Machine-learning estimates, not calculations

Crystal & Symmetry & System & Method & Result \\
\hline
silicon & - & interstitial Co directly beside one As atom in place of a host Si atom & surrogate HSE06 & stabilization energy of the pair in As_Si(+1) + Co_i(0) → As_Si–Co_i(+1) -0.08 eV \\
4H-SiC & - & P replacing a Si atom paired with a Li_i interstitial & estimated HSE06 & binding energy (positive if they attract) (P_Si(+1) + Li_i(+1) → P_Si–Li_i(+2)) -0.43 eV \\
α-quartz SiO2 & - & F interstitial next to the Zn_Si substitutional defect & ML-predicted HSE06 & binding energy (positive if they attract) (Zn_Si(-1) + F_i(-1) → Zn_Si–F_i(-2)) 0.13 eV \\
alpha-Al2O3 & - & N at a site normally held by O as a nearest neighbour of substitutional Re on the Al site & ML-HSE06 & pair binding energy (N_O(+1) + Re_Al(+2) → N_O–Re_Al(+3)) 1.19 eV \\
monoclinic HfO2 & - & Mg on Hf's site next to Mn on Hf's site & surrogate HSE06 & binding energy (positive if they attract) (Fermi level at mid-gap) -0.17 eV \\
zinc-blende GaAs & F-43m & 1NN complex of Si at a site normally held by Ga with the F_i defect & ML-HSE06 & equilibrium binding energy at mid-gap 0.49 eV \\
wurtzite GaN & - & substitutional Si on the Ga sublattice next to an extra, interstitial Cu atom & ML-estimated HSE06 & pair binding energy for a Fermi level at mid-gap -0.38 eV \\
monoclinic ZrO2 & - & nearest-neighbor pair of a Cr_i interstitial and In replacing a Zr atom & ML-HSE06 & binding energy with pair and constituents neutral 3.87 eV \\
wurtzite AlN & - & vacancy on the N sublattice next to the Cl-on-N substitution & ML-predicted HSE06 & binding energy (Fermi level at mid-gap) -0.74 eV \\
hexagonal La2O3 & P-3m1 & 1NN complex of a single Mn atom replacing La with Ga on the La sublattice & ML-HSE06 & binding energy (positive if they attract) (Ga_La(-2) + Mn_La(-3) → Ga_La–Mn_La(-5)) -0.3 eV \\
InGaZnO4 & P2/m & Ca_Zn-Fe_Ga pair, an ordered alloy & ML-predicted HSE06 & neutral complex dissociation energy 0.05 eV \\